1. YOF(0001)/Bi2GeO5(100) stack: ML-r2SCAN+rVV10 with HSE06 band edges valence band offset Ev(film) − Ev(substrate) 0.22 eV